Estimates for ideal, clean interfaces

Compound & Functional & Remark & Work of separation [J/m²] \\
\hline
cubic YB12(110) on face-centered cubic Au(100) & ML-predicted r2SCAN+rVV10 & - & 2.75 \\
P63/mmc V2AlC(10-10) on P6/mmm LaCu2(10-10) & ML-predicted r2SCAN+rVV10 & - & 2.3 \\
Pnma Ni3B(001) on P21212 Pd7Se4(110) & ML-predicted r2SCAN+rVV10 & - & 3.37 \\
fcc Cu(110) on tetragonal CoSn2(101) & ML-predicted r2SCAN+rVV10 & - & 2.28 \\
hexagonal Co(10-11) on orthorhombic RuP2(010) & ML-predicted r2SCAN+rVV10 & this method failed a lab check: work of separation & 3.45 \\
cubic HfW2(111) on hexagonal V2AlC(0001) & ML-predicted r2SCAN+rVV10 & - & 5.69 \\
CrSi2-type TaGe2(10-10) on orthorhombic NiSi(001) & ML-predicted r2SCAN+rVV10 & - & 3.25 \\
face-centered cubic Pd(111) on FeB-type ZrGe(110) & ML-predicted r2SCAN+rVV10 & - & 3.63 \\
hexagonal Re(0001) on body-centered cubic Li(111) & ML-predicted r2SCAN+rVV10 & - & 2.5 \\
hexagonal Tb(0001) on TiSi2(021) (Cmcm) & ML-predicted r2SCAN+rVV10 & - & 3.36 \\
Cd(0001) bonded to KCl(110) & ML-predicted r2SCAN+rVV10 & this method failed a lab check: a work of adhesion's change between two substrates & 0.37 \\
orthorhombic YCrO3(001) on tetragonal MgH2(100) & ML-predicted r2SCAN+rVV10 & - & 1.99 \\
Fm-3m LaH2(111) on F-43m AlP(111)A & ML-predicted r2SCAN+rVV10 & this method failed a lab check: work of separation & 1.78 \\
Hf(0001) bonded to ZnWO4(010) & ML-predicted r2SCAN+rVV10 & this method failed a lab check: a work of adhesion's change between two substrates & 2.77 \\
monoclinic Ga2O3(100) on monoclinic V2Se9(110) & ML-predicted r2SCAN+rVV10 & - & 0.24 \\
Fd-3m Bi2Ru2O7(100) on P4/mbm RbAlF4(001) & ML-predicted r2SCAN+rVV10 & this method failed a lab check: work of separation & 0.72 \\
Pm-3m PaIr3(100) on Pm-3m KNiF3(100) & ML-predicted r2SCAN+rVV10 & this method failed a lab check: work of separation & 1.74 \\
rhombohedral CaCN2(01-12) on cubic CsAu(110) & ML-predicted r2SCAN+rVV10 & - & 0.39 \\
Fm-3m ScAs(100) on I41md TaP(101) & ML-predicted r2SCAN+rVV10 & - & 1.39 \\
AgMg(110) bonded to NaCl(001) & ML-predicted r2SCAN+rVV10 & this method failed a lab check: a work of adhesion's change between two substrates & 0.32 \\
P4/nmm TaMoN(001) on Ibam SiSe2(010) & ML-predicted r2SCAN+rVV10 & this method failed a lab check: work of separation & 0.67 \\
hexagonal TaB2(10-11) on cubic Cu3Au(110) & ML-predicted r2SCAN+rVV10 & - & 2.79 \\
Im-3m Nb(100) on I4/mcm Ba3SiO5(001) & ML-predicted r2SCAN+rVV10 & this method failed a lab check: work of separation & 1.42 \\
hexagonal LaCu2(0001) on cubic PbSe(111) & ML-predicted r2SCAN+rVV10 & this method failed a lab check: work of separation & 1.73 \\